Surrogate-model predictions

crystal & space group & case & functional & remark & result \\
\hline
ZB GaAs & - & F_As-Mn_i complex & ML-predicted HSE06 & shallow levels aren't counted & transition level above valence band (+1/0) 0.7 eV \\
hafnon, HfSiO4 & - & Be at a Si site next to a Nb atom occupying a Hf site & ML-HSE06 & shallow levels aren't counted & +1/0 charge-state transition energy above the VBM 1.06 eV \\
w-AlN & - & first-neighbour pair formed by C on the N sublattice and an interstitial C atom & ML-estimated HSE06 & shallow levels aren't counted & energy of the +1/0 transition above the valence band top 3 eV \\
MgO & Fm-3m & substitutional Ga on the Mg sublattice paired with a N atom at an interstitial site & ML-estimated HSE06 & shallow levels aren't counted & thermodynamic +1/0 level above the valence band 2.49 eV \\
orthorhombic Si2N2O & - & Al_Si substitutional defect paired with the Mn_Si substitutional defect at nearest-neighbour distance & surrogate HSE06 & shallow levels aren't counted & thermodynamic charge transition level (+1/0) from the valence band 0.18 eV \\
InGaZnO4 & P2/m & Li_Zn-Fe_i pair, an ordered alloy & ML-HSE06 & shallow levels aren't counted & +2/+1 thermodynamic level (from VBM) 1.38 eV \\
bulk 2H-MoS2 & - & Mg on Mo's site next to Se on S's site & ML-estimated HSE06 & shallow levels aren't counted & transition level above valence band (-2/-3) 1.05 eV \\
wurtzite ZnO & - & interstitial K next to interstitial Mn & ML-predicted HSE06 & shallow levels aren't counted & transition level for +1/0 relative to the VBM 2.5 eV \\
HfZrO4 & Pc & complex of an Al atom occupying a Zr site and Te substituting for O, an ordered alloy & surrogate HSE06 & shallow levels aren't counted & +1/-1 ionization level above the VBM 2.36 eV \\
α-CaF2 & - & nearest-neighbor pair of a lithium atom at an interstitial site and molybdenum at a calcium site & estimated HSE06 & shallow levels aren't counted & E(-2/-3) − E_VBM 9.4 eV \\
3C-SiC & - & V_Si vacancy paired with an extra, interstitial chlorine atom & ML-HSE06 & shallow levels aren't counted & E(+1/0) − E_VBM 0.52 eV \\
theta-Al2O3 & C2/m & C on the Al sublattice adjacent to one I atom in place of a host O atom & ML-predicted HSE06 & shallow levels aren't counted & thermodynamic charge transition level (0/-1) from the valence band 5.2 eV \\
ZrSiO4 & I41/amd & Cr at an interstitial site paired with an extra Co atom between lattice sites at nearest-neighbour distance & ML-estimated HSE06 & shallow levels aren't counted & +2/+1 level relative to the VBM 3.95 eV \\
HfO2 & Pca21 & nearest-neighbor pair of a Sc_Hf substitution and N substituting for O & ML-predicted HSE06 & shallow levels aren't counted & +3/+2 level, VBM-referenced 1.34 eV \\
rhombohedral LaAlO3 & - & B on Al's site next to Zr on La's site & ML-HSE06 & shallow levels aren't counted & +1/0 charge-state transition energy above the VBM 4.82 eV \\
beta-Ga2O3 & C2/m & complex of substitutional P on the Ga site and the Ge_Ga substitutional defect at nearest-neighbour separation & ML-estimated HSE06 & shallow levels aren't counted & thermodynamic charge transition level (+3/+1) from the valence band 3.29 eV \\
ZB InP & - & nearest-neighbour configuration of B on the In sublattice and Ta on the In sublattice & ML-predicted HSE06 & shallow levels aren't counted & transition level above valence band (+1/0) 1.18 eV \\
2H-WSe2 & P63/mmc & S in place of one Se atom paired with substitutional Sc on the W sublattice & ML-HSE06 & shallow levels aren't counted & ε(-1/-2) above the valence band maximum 0.71 eV \\
α-quartz SiO2 & P3221 & Y_Si substitution next to a Zn atom occupying a Si site & ML-predicted HSE06 & shallow levels aren't counted & location of ε(-2/-3) above the valence band edge 4.67 eV \\
alpha-quartz GeO2 & P3121 & C on O's site next to Mg on Ge's site & ML-predicted HSE06 & shallow levels aren't counted & E(-1/-2) − E_VBM 4.82 eV \\
monoclinic ZrO2 & - & nearest-neighbor pair of substitutional Cu on the Zr sublattice and Ba in place of one Zr atom & estimated HSE06 & shallow levels aren't counted & transition level for 0/-1 relative to the VBM 0.92 eV \\
zinc-blende GaP & F-43m & Cl_P-F_P complex & ML-HSE06 & shallow levels aren't counted & transition level above valence band (+4/+2) 0.19 eV \\
beta-Si3N4 & - & Li on Si's site next to interstitial H & ML-HSE06 & shallow levels aren't counted & 0/-1 thermodynamic level (from VBM) 1.24 eV \\
bixbyite Y2O3 & - & Si occupying one Y site directly beside the K-on-Y substitution & surrogate HSE06 & shallow levels aren't counted & +1/0 thermodynamic level (from VBM) 1.33 eV \\